Estimates for ideal, clean interfaces

With ML-r2SCAN+rVV10, we obtain for the orthorhombic Nb2B3(010)/cubic Li3Sb(110) interface (remark: this method failed a lab check: work of separation) a work of separation of 1.8 J m-2. Calculations on the trigonal V6C5(0001)/cubic MgPd(110) interface with ML-r2SCAN+rVV10 yield a work of separation of 3.1 J m-2. With ML-r2SCAN+rVV10, we obtain for the tetragonal Nb5Ge3(211)/orthorhombic GeAsSe(001) interface (remark: this method failed a lab check: work of separation) a work of separation of 1.8 J m-2. Calculations on the monoclinic Co2Al9(011)/rhombohedral LiRhO2(0001) interface with ML-r2SCAN+rVV10 (remark: this method failed a lab check: work of separation) yield a work of separation of 1.3 J m-2. Calculations on Fm-3m Rh(100) on Pnma SrRuO3(100) with ML-r2SCAN+rVV10 yield a work of separation of 2.5 J m-2. With ML-r2SCAN+rVV10, we obtain for a RuAl(110)/Ta-ended TaN(0001) (ε-TaN type) stack (remark: this method has passed no lab check, and failed one on pairs that react) a work of separation of 5.4 J m-2. Calculations on the hexagonal YGa2(0001)/monoclinic MoO2(010) interface with ML-r2SCAN+rVV10 yield a work of separation of 3 J m-2. With ML-r2SCAN+rVV10, we obtain for the monoclinic Ni3Sn4(001)/tetragonal CoPt(001) interface a work of separation of 3.3 J m-2.